Approximate values from a learned model (not first-principles results).

Task: estimate the ML-r²SCAN result for Au2WY (Fm-3m, #225).
Answer: imaginary dielectric function ε_2 (interband only) at 5 eV 7.73

Q: What does ML-r²SCAN give for Ru3Ni4 (Pnma)?
A: The imaginary dielectric function ε_2 (interband only) at 5 eV is 6.01.

Task: estimate the ML-r²SCAN result for Ir4Ni3Pt (Pmm2, #25).
Answer: imaginary dielectric function ε_2 (interband only) at 5 eV 5.99

Task: estimate the ML-r²SCAN result for AsCHfV (P-3m1, #164).
Answer: imaginary dielectric function ε_2 (interband only) at 5 eV 11.2

Task: estimate the ML-r²SCAN result for CrNb2RuYZn11 (Fm-3m, #225).
Answer: imaginary dielectric function ε_2 (interband only) at 5 eV 9.2

Task: estimate the ML-r²SCAN result for CuMg2Ti5 (I4/mmm, #139).
Answer: imaginary dielectric function ε_2 (interband only) at 5 eV 5.82

Q: What does ML-r²SCAN give for InSc7 (Pnma, #62)?
A: The imaginary dielectric function ε_2 (interband only) at 5 eV is 5.37.

Q: What does ML-r²SCAN give for CuLaN2Zr (Pm, #6)?
A: The imaginary dielectric function ε_2 (interband only) at 5 eV is 7.28.

Task: estimate the ML-r²SCAN result for ThMg35B72 (P6/mmm).
Answer: imaginary dielectric function ε_2 (interband only) at 5 eV 6.40

Task: estimate the ML-r2SCAN+rVV10 result for Er3ZrC3 (Pmma).
Answer: imaginary dielectric function ε_2 (interband only) at 5 eV 6.56

Q: What does ML-r²SCAN give for VTa5C4 (C2/m)?
A: The imaginary dielectric function ε_2 (interband only) at 5 eV is 11.1.

Task: estimate the ML-r²SCAN result for Hf6AuGa2 (P-62m).
Answer: imaginary dielectric function ε_2 (interband only) at 5 eV 8.6